According to ML-PBEsol, Hf3Ru(12-32) (R-3m) has a work function of 3.7 eV.
According to ML-r²SCAN+rVV10, Si in dilute solid solution in selenium (R-3m) has a heat of solution from its element of -0.4 eV.